# Predictions of a model fitted to DFT for possibly hypothetical materials (not simulated directly)

ML-PBE0 run on Ca1 Ni8 O32 P8 Sr3 (space group P-3, No. 147) finished: energy of formation = -2.35 eV/atom
ML-r2SCAN+U run on Hf1 Ni2 O4 (space group P1, No. 1) finished: energy of formation = -2.29 eV/atom
ML-DFT-r2SCAN run on TlGa(SeO4)2 (space group C2/m) finished: energy of formation = -1.02 eV/atom
ML-DFT-r2SCAN run on Li5 Sn4 Y1 (space group R3m, No. 160) finished: energy of formation = -0.45 eV/atom